1. Li2MgBr4 [Cmmm], Tb on Mg's site: ML-HSE (remark: further charges may be stable; 4f levels left out) ε(+1/0) − Ev 4.85 eV
2. MoNa₄Se₂₀Sr₉V₃ [Pnma, no. 62]: ML-r²SCAN r2SCAN-calculated ε_inf 5.98
3. indium [C2/m, no. 12], dilute La solute: ML-r2SCAN+rVV10 enthalpy of solution from the pure element -1.57 eV
4. a-B-H (12 at.% H, balance B, 2.140 g/cc): ML-r²SCAN (remark: a learned potential made the glass) static dielectric constant 14.6
5. LuNiAg [Cmcm]: ML-r²SCAN ΔEf -0.35 eV per atom
6. strontium [P6₃/mmc, no. 194], dilute Mn solute: ML-r²SCAN enthalpy of solution from the pure element 0.94 eV
7. AgSr₃ [P4/mmm, no. 123]: ML-r²SCAN incompressibility 16.8 GPa
8. KO₄YZr [Pbcm, no. 57]: ML-r²SCAN εs 16.0